| Compound | Space group | Functional | Optical absorption per unit volume of a small spherical particle in water between 400 and 700 nm [μm²/μm³] |
|---|---|---|---|
| Ta11NbW6 | C222_1 | ML-r²SCAN | 13 |